Surrogate-model predictions

compound	space group	case	functional	pair binding energy at total charge 0 [eV]
4H-SiC	P63mc	P_Si substitutional defect and one Na atom in an interstitial position on neighbouring sites	estimated HSE06	0.29